Estimates for ideal, clean interfaces

surrogate r2SCAN+rVV10 predicts that WP2 (010) on top of Pt2B (0001) has a work of separation W_sep of 2.37 J/m^2. surrogate r2SCAN+rVV10 gives I41/a CaMoO4(001) on Fm-3m Xe(111) a work of separation W_sep of 0.21 J/m^2.